crystal	symmetry	case	method	remark	result
InAl2As3	Cc, no. 9	cobalt-for-aluminum substitution (Co(Al)), Δμ at the growth limit of lowest defect ΔH_f	ML-r²SCAN with HSE06 band edges	further charges may be stable	formation energy with Fermi level in mid gap 1.15 eV
NiHf2O5	Cmcm, no. 63	lithium-for-nickel substitution (Li(Ni)), Δμ at the growth limit of lowest defect ΔH_f	ML-r²SCAN with HSE06 band edges	further charges may be stable	formation energy with Fermi level in mid gap -0.18 eV
Si2ON2	I4/mmm	Si vacancy, in the growth that favours it most	ML-r²SCAN with HSE06 band edges	further charges may be stable	formation energy with Fermi level in mid gap 8.08 eV
Ag6GeO4(SO4)	I41/amd	Ga on Ge's site	an ML model of the study of a defect (r²SCAN, against HSE06's band edges)	further charges may be stable	defect's formation energy in mid-gap, under the growth that favours it 1.12 eV
P4Zn4	P21/c, no. 14	arsenic-for-phosphorus substitution (As(P))	an ML model of the study of a defect (r²SCAN+rVV10, against HSE06's band edges)	further charges may be stable	defect's formation energy in mid-gap, under the growth that favours it 0.09 eV
BaIn2Se4	Fddd, no. 70	cesium-for-barium substitution (Cs(Ba)), Δμ at the growth limit of lowest defect ΔH_f	ML-r²SCAN+rVV10 with HSE06 band edges	further charges may be stable	formation energy with Fermi level in mid gap 0.38 eV
Mn2V8CuSiO27	P4/m	interstitial Ga, in the growth that favours it most	ML-r²SCAN with HSE06 band edges	further charges may be stable	formation energy with Fermi level in mid gap 0.34 eV
calcium ferrite-type strontium indate	-	beryllium-for-indium substitution (Be(In)), Δμ at the growth limit of lowest defect ΔH_f	ML-r²SCAN with HSE06 band edges	further charges may be stable	formation energy with Fermi level in mid gap 2.06 eV
Al4SnO7	Pmn21, no. 31	hydrogen interstitial (H(i))	an ML model of the study of a defect (r²SCAN, against HSE06's band edges)	further charges may be stable	defect's formation energy in mid-gap, under the growth that favours it 1.05 eV
TiMgO3	P21/m, no. 11	fluorine-for-oxygen substitution (F(O)), Δμ at the growth limit of lowest defect ΔH_f	ML-r²SCAN+rVV10 with HSE06 band edges	further charges may be stable	formation energy with Fermi level in mid gap -0.62 eV
Cu2BeSiS4	I-42m, no. 121	platinum-for-silicon substitution (Pt(Si)), Δμ at the growth limit of lowest defect ΔH_f	ML-r²SCAN with HSE06 band edges	further charges may be stable	formation energy with Fermi level in mid gap 2.35 eV
Na2CuAsSe2S2	C2, no. 5	lithium interstitial (Li(i)), Δμ at the growth limit of lowest defect ΔH_f	ML-r²SCAN+rVV10 with HSE06 band edges	further charges may be stable	formation energy with Fermi level in mid gap 1.04 eV
HfSnO4	I41md	interstitial O	an ML model of the study of a defect (r²SCAN, against HSE06's band edges)	further charges may be stable	defect's formation energy in mid-gap, under the growth that favours it 3.16 eV
ZnAlPSe	R3m, no. 160	rhodium-for-aluminum substitution (Rh(Al)), Δμ at the growth limit of lowest defect ΔH_f	ML-r²SCAN with HSE06 band edges	further charges may be stable	formation energy with Fermi level in mid gap 2.75 eV
Ag2CdZn3Ga2S8	P1	Li on Cd's site, in the growth that favours it most	ML-r²SCAN with HSE06 band edges	further charges may be stable	formation energy with Fermi level in mid gap -0.06 eV
CuIn2PS2	I-4m2	praseodymium-for-copper substitution, in the growth that favours it most	ML-r²SCAN with HSE06 band edges	further charges may be stable	formation energy with Fermi level in mid gap 1.59 eV
aluminum fluoride (AlF3)	R-3c, no. 167	oxygen-for-fluorine substitution (O(F)), Δμ at the growth limit of lowest defect ΔH_f	ML-r²SCAN with HSE06 band edges	further charges may be stable	formation energy with Fermi level in mid gap 1.76 eV
Ag3Te2Ge3P6	I-43m, no. 217	hydrogen interstitial (H(i))	an ML model of the study of a defect (r²SCAN, against HSE06's band edges)	further charges may be stable	defect's formation energy in mid-gap, under the growth that favours it 1.47 eV
CaEr2O4	Pnma, no. 62	calcium vacancy (V(Ca))	an ML model of the study of a defect (r²SCAN, against HSE06's band edges, with one trapped carrier's self-interaction removed)	further charges may be stable	defect's formation energy in mid-gap, under the growth that favours it -0.26 eV
alumotantite (aluminum tantalate)	-	boron interstitial (B(i))	an ML model of the study of a defect (r²SCAN, against HSE06's band edges)	further charges may be stable	defect's formation energy in mid-gap, under the growth that favours it -1.53 eV
barium stannate (BaSnO3)	Pm-3m, no. 221	nitrogen-for-oxygen substitution (N(O)), Δμ at the growth limit of lowest defect ΔH_f	ML-r²SCAN with HSE06 band edges	further charges may be stable	formation energy with Fermi level in mid gap 2.81 eV
Ga3CrTe6	P-31m	Zn on Cr's site	an ML model of the study of a defect (r²SCAN, against HSE06's band edges, with one trapped carrier's self-interaction removed)	further charges may be stable	defect's formation energy in mid-gap, under the growth that favours it 0.60 eV
zinc arsenate (Zn3(AsO4)2)	P21/c, no. 14	lithium-for-zinc substitution (Li(Zn)), Δμ at the growth limit of lowest defect ΔH_f	ML-r²SCAN with HSE06 band edges	further charges may be stable	formation energy with Fermi level in mid gap 0.96 eV
CsYCdS3	Cmcm, no. 63	nitrogen-for-sulfur substitution (N(S))	an ML model of the study of a defect (r²SCAN+rVV10, against HSE06's band edges)	further charges may be stable	defect's formation energy in mid-gap, under the growth that favours it 2.20 eV
BiIn3Te6	P-1, no. 2	tellurium vacancy (V(Te)), Δμ at the growth limit of lowest defect ΔH_f	ML-r²SCAN+rVV10 with HSE06 band edges	further charges may be stable	formation energy with Fermi level in mid gap 1.06 eV
Cs3As4P3	R3, no. 146	sulfur-for-phosphorus substitution (S(P)), Δμ at the growth limit of lowest defect ΔH_f	ML-r²SCAN with HSE06 band edges	further charges may be stable	formation energy with Fermi level in mid gap 1.56 eV
SrMg2S3	P-3m1	B on S's site, in the growth that favours it most	ML-r²SCAN with HSE06 band edges	further charges may be stable	formation energy with Fermi level in mid gap 3.00 eV
Rh2O3(II)-type chromia	-	chromium vacancy (V(Cr)), Δμ at the growth limit of lowest defect ΔH_f	ML-r²SCAN with HSE06 band edges	further charges may be stable	formation energy with Fermi level in mid gap 2.44 eV
As2O3	Pccn	Cl on O's site	an ML model of the study of a defect (r²SCAN+rVV10, against HSE06's band edges, with one trapped carrier's self-interaction removed)	further charges may be stable	defect's formation energy in mid-gap, under the growth that favours it 1.41 eV
Ag2CdSnSe2S2	C2, no. 5	zinc interstitial (Zn(i))	an ML model of the study of a defect (r²SCAN+rVV10, against HSE06's band edges)	further charges may be stable	defect's formation energy in mid-gap, under the growth that favours it 1.80 eV
CsHoMgTe3	Cmcm, no. 63	tellurium vacancy (V(Te)), Δμ at the growth limit of lowest defect ΔH_f	ML-r²SCAN+rVV10 with HSE06 band edges	further charges may be stable	formation energy with Fermi level in mid gap 1.30 eV
La3CuGeSe7	P63, no. 173	dysprosium-for-lanthanum substitution (Dy(La)), Δμ at the growth limit of lowest defect ΔH_f	ML-r²SCAN+rVV10 with HSE06 band edges	further charges may be stable	formation energy with Fermi level in mid gap 0.16 eV